Predictions of a model fitted to DFT (not simulated directly)

crystal & method & n-SBH [eV] \\
\hline
RuAl(110) on HfGeO4(001) (scheelite structure) & ML-r2SCAN+rVV10 with HSE06 band edges & 2.0 \\
Cu(111) on top of Sb$_2$O$_3$(100) (valentinite type) & ML-r2SCAN+rVV10 with HSE06 band edges & 1.1 \\
Pt3Sn(111) on BaF2(111) (fluorite structure) & ML-r2SCAN+rVV10 with HSE06 band edges & 4.0 \\
Pb(001) on NaF(001) (rock salt structure) & ML-r2SCAN+rVV10 with HSE06 band edges & 4.1 \\